Estimated by a model fitted to DFT

Sn (101) [I4₁/amd]/CaZn₂P₂ (0001) [P3̄m1] interface / ML-predicted r²SCAN+rVV10 (remark: this method failed a lab check: work of separation) / work of separation 0.7 J/m²
Mo (110) [Im3̄m]/HoMg (100) [Pm3̄m] interface / ML-predicted r²SCAN+rVV10 / work of separation 3.1 J/m²
MnAs (101̄0) [P6₃/mmc]/TbHg (100) [Pm3̄m] interface / ML-predicted r²SCAN+rVV10 / work of separation 2.9 J/m²
I4/mmm Y2BiO2(001) on Fm-3m CaF2(111) / ML-predicted r²SCAN+rVV10 (remark: this method failed a lab check: work of separation) / work of separation 0.7 J/m²
Ti₈Se₃ (201̄) [C2/m]/VP (101̄0) [P6₃/mmc] interface / ML-predicted r²SCAN+rVV10 / work of separation 4.2 J/m²
Fd-3m C(100) on Pnma CaH2(001) / ML-predicted r²SCAN+rVV10 / work of separation 2.7 J/m²
TaIr₃ (100) [Pm3̄m]/KZnF₃ (110) [Pm3̄m] interface / ML-predicted r²SCAN+rVV10 (remark: this method failed a lab check: work of separation) / work of separation 1.9 J/m²
Pd (111) [Fm3̄m]/ZrN (100) [Fm3̄m] interface / ML-predicted r²SCAN+rVV10 / work of separation 3.5 J/m²